{"formula": "Sc2O3Si5", "sg": "Ibam, #72", "xc": "ML-r²SCAN", "Debye temperature [K]": 572}
{"formula": "GeSiAu", "sg": "I4mm", "xc": "ML-r²SCAN", "elastic constant (C66) [GPa]": 34.1}